Surrogate-model predictions for real and hypothetical materials.

ML-r2SCAN+U predicts that Co₂PdRhO₆ (space group #146) has a largest spin moment within a sphere of 2.42 μB. ML-r2SCAN+U gives TiVF₇ (space group #148) a largest spin moment within a sphere of 1.60 μB. ML-r²SCAN predicts that CaReAs (space group #62) has a largest spin moment within a sphere of 0.34 μB. ML-r²SCAN gives Ti₃FeS₄ (space group #71) a largest spin moment within a sphere of 2.41 μB. ML-r²SCAN predicts that UOs₂Si₂ (space group #139) has a largest spin moment within a sphere of 2.19 μB. ML-r²SCAN gives ScV2Ni9 (space group P4/mmm) a largest spin moment within a sphere of 0.84 μB. ML-r²SCAN predicts that Mg₆Zn₃Co₂Rh (space group #194) has a largest spin moment within a sphere of 1.60 μB. ML-r2SCAN+U gives Sr₃FeSbSe₇ (space group #107) a largest spin moment within a sphere of 3.68 μB. ML-r2SCAN+rVV10 gives Rb₂K₂USe₄ (space group #2) a largest spin moment within a sphere of 1.93 μB. ML-r²SCAN gives Cr₅Rh₆Ce (space group #71) a largest spin moment within a sphere of 2.88 μB. ML-r²SCAN predicts that Al₂CuSn (space group #107) has a largest spin moment within a sphere of 0.33 μB. ML-r2SCAN+U gives Fr₂AgFeF₆ (space group #71) a largest spin moment within a sphere of 4.15 μB. ML-r²SCAN predicts that V12CoSn3 (space group Pmmm) has a largest spin moment within a sphere of 1.40 μB. ML-r²SCAN gives V2Ga3 (space group I4/mmm) a largest spin moment within a sphere of 1.49 μB. ML-r²SCAN predicts that Hf2MgSc6Co3Ge7 (space group P2/c) has a largest spin moment within a sphere of 1.12 μB. ML-r2SCAN+rVV10 predicts that CuV₃O₈ (space group #12) has a largest spin moment within a sphere of 0.57 μB. ML-r²SCAN predicts that Mn4VMoAu8 (space group Cm) has a largest spin moment within a sphere of 4.12 μB. ML-r²SCAN gives TaMoPd₂W₆Au₃ (space group #156) a largest spin moment within a sphere of 0.39 μB. ML-r²SCAN gives Sr₂Zr₉Co₁₄As₁₄ (space group #148) a largest spin moment within a sphere of 1.04 μB. ML-r²SCAN predicts that BaFe₂CN₂ (space group #11) has a largest spin moment within a sphere of 1.94 μB. ML-r2SCAN+U+rVV10 predicts that MnH₂F₄ (space group #12) has a largest spin moment within a sphere of 4.24 μB. ML-r²SCAN gives TiMn₂Al₄ (space group #139) a largest spin moment within a sphere of 2.90 μB. ML-r²SCAN predicts that TiVRuGa (space group #216) has a largest spin moment within a sphere of 2.07 μB. ML-r²SCAN gives Ti8Hg4Mo5Pd (space group P4/nmm) a largest spin moment within a sphere of 0.48 μB. ML-r2SCAN+rVV10 predicts that GdAgSe₂ (space group #109) has a largest spin moment within a sphere of 7.05 μB. ML-r²SCAN gives Ce₄GaSi₇Ni₄ (space group #63) a largest spin moment within a sphere of 0.75 μB. ML-r²SCAN gives Ti₈Nb₂Ir (space group #12) a largest spin moment within a sphere of 0.64 μB. ML-r²SCAN gives NiRhGa₂ (space group #123) a largest spin moment within a sphere of 0.33 μB. ML-r²SCAN gives CuAlCo (space group #65) a largest spin moment within a sphere of 1.11 μB. ML-r²SCAN predicts that MnRh3Te4 (space group P-43m) has a largest spin moment within a sphere of 3.53 μB. ML-r2SCAN+U predicts that CaNdAgFeO₆ (space group #1) (remark: 4f moments left out) has a largest spin moment within a sphere of 3.39 μB. ML-r²SCAN gives MoMnAs₂ (space group #38) a largest spin moment within a sphere of 3.47 μB.